# Values estimated by a neural network

With ML-r2SCAN+rVV10, we obtain for the (101̄0) surface plane of Ni₂V [P3̄m1] a workfunction of 4.66 eV. With ML-r2SCAN, we obtain for the (001) surface plane of Ti₄N₅ [I4/m] a workfunction of 3.90 eV. Calculations on the (105) surface plane of V₄Sb₃O₄ [I4/mmm] with ML-r2SCAN+rVV10 yield a workfunction of 4.39 eV. Calculations on the (010) surface of Hf2Zn3Cu5RhAu3 [Amm2] with ML-LDA yield a workfunction of 4.83 eV.